Calculated results with some random noise added

approximate HSE predicts that a vacancy of Ga next to interstitial F in wurtzite GaN [P63mc] (remark: v_Ga–F_i can rearrange into a lower defect; F_i can rearrange into a lower defect) has an E_bind for V(Ga)[0] + F(i)[−] ⇌ (V(Ga)–F(i))[−] (positive if bound) of 2.46 eV.

approximate HSE predicts that Al on Zr's site next to N on O's site in HfZrO4 [Pc] (an ordered alloy) has an E_bind for EF at midgap (positive if bound) of -0.24 eV.

approximate HSE predicts that B on N's site next to O on N's site in h-BN [P63/mmc] has an E_bind for B(N)[2−] + O(N)[+] ⇌ (B(N)–O(N))[−] (positive if bound) of 2.5 eV.

approximate HSE predicts that the C-C pair (CO–CO) in beta-gallium oxide has an E_bind for C(O)[−] + C(O)[−] ⇌ (C(O)–C(O))[2−] (positive if bound) of 3.32 eV.

approximate HSE gives the Al-F pair (Al(Hf)–F(i)) in baddeleyite-type hafnium oxide (remark: Al_Hf–F_i(0) can rearrange into a lower defect; Al_Hf–F_i can rearrange into a lower defect; the host may rearrange around F_i(0); F_i can rearrange into a lower defect) an E_bind for neutral pair from neutral constituents (positive if bound) of 2.45 eV.

approximate HSE gives the La-H pair (La(Sr)–H(i)) in antiferrodistortive strontium titanate (remark: sensitive to the host's soft mode; the perfect host can distort, which the reference lacks) an E_bind for EF at the CBM (positive if bound) of -0.42 eV.

approximate HSE gives the Al-As pair (AlC–AsC) in carbon [Fd-3m] a (2+/+) charge transition level above the VBM of 0.66 eV.

approximate HSE predicts that the Si-vacancy pair (SiSc–VSc) in cubic scandium oxide has an E_bind for EF at midgap (positive if bound) of 0.29 eV.

approximate HSE predicts that a complex of vanadium at the Si position and interstitial H in 4H-silicon carbide has a (+/0) charge transition level above the VBM of 1.71 eV.

approximate HSE predicts that La on Zr's site next to Y on Zr's site in monoclinic ZrO2 [P21/c] (remark: the host may rearrange around La_Zr–Y_Zr(+2); the host may rearrange around La_Zr(+1); the host may rearrange around Y_Zr(+1)) has an E_bind for La(Zr)[+] + Y(Zr)[+] ⇌ (La(Zr)–Y(Zr))[2+] (positive if bound) of 1.25 eV.

approximate HSE gives the Si-vacancy pair (SiGe–VO) in tetragonal germanium dioxide an E_bind for Si(Ge)[0] + V(O)[0] ⇌ (Si(Ge)–V(O))[0] (positive if bound) of 0.24 eV.

approximate HSE predicts that the Ga-H pair (Ga(Si)–H(i)) in alpha-quartz silica [P3_221] has an E_bind for EF at the CBM (positive if bound) of -0.61 eV.

approximate HSE gives the B-Ti pair (BMg–TiMg) in magnesium oxide [Fm-3m] (remark: B_Mg–Ti_Mg can rearrange into a lower defect) an E_bind for EF at midgap (positive if bound) of 0.14 eV.

approximate HSE predicts that the Al-F pair (AlY–FO) in bixbyite yttrium oxide has a (0/−) charge transition level above the VBM of 5.3 eV.

approximate HSE predicts that W migration by the interstitial mechanism in InP [F-43m] (zinc-blende, charge +1, unpaired electrons: 1) (remark: The search reached its limit of time before it had tried every likely hop, so a lower path is likelier than usual; If the spin changes on the way, to 3 unpaired electrons, the barrier in r2SCAN could be as low as 0.95 eV; If the spin changes on the way, to 3 unpaired electrons, the barrier in HSE06 could be as low as 0.78 eV) has an E_mig for 3D diffusion of 1.01 eV.

approximate r²SCAN predicts that diffusion of Ta-site Ag via Ta vacancies in bcc tantalum [Im-3m] has an E_mig for 3D diffusion of 1.44 eV.

approximate r²SCAN gives H hopping between interstitial positions in fluorite-type cobalt disilicide [Fm-3m] an E_mig for 3D diffusion of 0.42 eV.

approximate HSE gives the S-O pair (S(Ge)–O(i)) in germanium-I an E_bind for S(Ge)[2+] + O(i)[0] ⇌ (S(Ge)–O(i))[2+] (positive if bound) of 0.48 eV.

approximate r²SCAN predicts that Cr migration by the interstitial mechanism in AlN [P63mc] (wurtzite, charge 0) (remark: At the highest saddle the closed shell isn't the lowest electronic state; If the spin changes on the way, to 4 unpaired electrons, the barrier in r2SCAN could be as low as 1.31 eV; If the spin changes on the way, to 4 unpaired electrons, the barrier in HSE06 could be as low as 1.23 eV; If the spin changes on the way, to 2 unpaired electrons, the barrier in r2SCAN in the smaller cell could be as low as 1.58 eV) has a 2D migration barrier in the (0 0 1) plane of 2.71 eV.

approximate HSE predicts that O on As's site next to interstitial H in zinc-blende GaAs [F-43m] has an E_bind for O(As)[+] + H(i)[+] ⇌ (O(As)–H(i))[2+] (positive if bound) of 0.99 eV.

approximate r²SCAN predicts that P migration by the vacancy mechanism in AlAs [F-43m] (zinc-blende, on As's site, paired with a vacancy of As, charge +1) (remark: The lowest form's or the saddle's largest moves, in the smaller cell and then in HSE06, add up to over 0.8 Å, so HSE06's value is less sure) has an E_mig for 3D diffusion of 2.65 eV.

approximate HSE predicts that the Li-N pair (LiZn–NO) in IGZO [P2/m] (modeled as an ordered alloy) has an E_bind for Li(Zn)[−] + N(O)[−] ⇌ (Li(Zn)–N(O))[2−] (positive if bound) of -0.82 eV.

approximate HSE predicts that B on Ge's site next to a vacancy of Si in zinc-blende SiGe [F-43m] (an ordered alloy) has a (0/−) charge transition level above the VBM of 0.5 eV.

approximate HSE gives the B-Mn pair (B(Si)–Mn(i)) in diamond cubic silicon [Fd-3m] an E_bind for neutral pair from neutral constituents (positive if bound) of 2.07 eV.

approximate HSE predicts that the La-Ti pair (LaAl–TiAl) in α-alumina [R-3c] has a (3+/2+) charge transition level below the CBM of 8.24 eV.

approximate HSE gives the Se-vacancy pair (SeS–VMo) in 2H-molybdenum disulfide [P6_3/mmc] (remark: Se_S–v_Mo(-3) may not be converged; v_Mo(-3) may not be converged) an E_bind for Se(S)[0] + V(Mo)[3−] ⇌ (Se(S)–V(Mo))[3−] (positive if bound) of 0.51 eV.

approximate r²SCAN gives Ag hopping between interstitial positions in orthorhombic yttrium fluoride [Pnma] (charge state 0, unpaired electrons: 1) an E_mig along [0 1 0] of 0.87 eV.

approximate HSE gives the Al-Mg pair (AlTi–MgTi) in anatase titanium dioxide (remark: the host may rearrange around Al_Ti–Mg_Ti(0); the host may rearrange around Mg_Ti(+1)) an E_bind for Al(Ti)[−] + Mg(Ti)[+] ⇌ (Al(Ti)–Mg(Ti))[0] (positive if bound) of 1.44 eV.

approximate HSE gives diffusion of Sn-site Mg via Sn vacancies in rutile tin dioxide [P4_2/mnm] (charge state -6) (remark: r2SCAN's barrier changed by -0.51 eV from the smaller supercell to the larger, so it may not be converged in the cell's size; The guest and the vacancy have formal charges of one sign, so they may repel, and be kept together only by the definition; In r2SCAN a form with the empty site further from the guest, or the host further rearranged, lies up to 1.0 eV below the lowest compact form; In r2SCAN, at the lowest form, a mostly filled level lies 0.35 eV above the host's conduction edge, so with that method's gap the defect may not hold this charge there) an E_mig for 3D diffusion of 1.47 eV.

approximate r²SCAN gives H migration by the interstitial mechanism in NiSi [Pnma] (orthorhombic) an E_mig along [0 1 0] of 0.09 eV.

approximate HSE predicts that C on O's site next to Ti on In's site in bixbyite In2O3 [Ia-3] (remark: C_O–Ti_In(+7) has rearranged away from the named sites; the host may rearrange around C_O–Ti_In(+7); C_O–Ti_In(+7) may not be converged; the host may rearrange around C_O–Ti_In(+5); C_O–Ti_In(+5) may not be converged) has a (7+/5+) charge transition level above the VBM of 1.17 eV.

approximate r²SCAN predicts that Li hopping between interstitial positions in garnet YAG [Ia-3d] (charge state +1) has an E_mig for 3D diffusion of 0.05 eV.